Estimated by a model fitted to DFT

Calculations on the Pm-3m TiIr3(100)/Fm-3m HfB12(111) interface with surrogate r²SCAN+rVV10 yield a work of separation W_sep of 6 J m⁻².
With surrogate r²SCAN+rVV10, we obtain for the Pm-3m ZrRh3(100)/F-43m AgI(110) interface (remark: this method failed a lab check: work of separation) a work of separation W_sep of 1.7 J m⁻².
With surrogate r²SCAN+rVV10, we obtain for P4/mmm FePt(101) on P6/mmm ThNi2(10-10) a work of separation W_sep of 3.8 J m⁻².
With surrogate r²SCAN+rVV10, we obtain for the R-3m PtCoO2(0001)/P63/mmc Ti(10-10) interface a work of separation W_sep of 7.7 J m⁻².
With surrogate r²SCAN+rVV10, we obtain for the Pm-3m RuAl(110)/I-42m NiSi3P4(102) interface (remark: this method failed a lab check: work of separation) a work of separation W_sep of 3.2 J m⁻².
Calculations on the P42/n Zr3Si(110)/P63/mcm Zr5Ge3(10-10) interface with surrogate r²SCAN+rVV10 yield a work of separation W_sep of 3.7 J m⁻².
Calculations on Cmcm LaRh(010) on Im-3m W(110) with surrogate r²SCAN+rVV10 yield a work of separation W_sep of 2.9 J m⁻².
With surrogate r²SCAN+rVV10, we obtain for the P4/mbm Hf3Ge2(110)/Cmcm Al2TiO5(010) interface (remark: this method failed a lab check: work of separation) a work of separation W_sep of 2.5 J m⁻².
Calculations on the YB2(10−11)–Al(001) interface with surrogate r²SCAN+rVV10 (remark: this method has passed no lab check, and failed one on pairs that react) yield a work of separation W_sep of 2.6 J m⁻².
With surrogate r²SCAN+rVV10, we obtain for the N-terminated Ti3AlN(111)–CuAu(101) interface (remark: this method has passed no lab check, and failed one on pairs that react) a work of separation W_sep of 2.4 J m⁻².
Calculations on the R-3m B(11-20)/Fm-3m ZrO2(110) interface with surrogate r²SCAN+rVV10 yield a work of separation W_sep of 2.7 J m⁻².
Calculations on the Pm-3m NbIr3(110)/P6/mmm YSi2(10-10) interface with surrogate r²SCAN+rVV10 yield a work of separation W_sep of 4.8 J m⁻².